Output of a DFT surrogate for materials that may not exist (not simulated directly).

crystal	method	remark	conduction-band offset ΔEc (Ge2Ga2O7 relative to GaN) [eV]
amorphous Ge2Ga2O7 on GaN	ML-r²SCAN with hybrid band edges	a learned potential made the glass; this method failed a lab check	0.75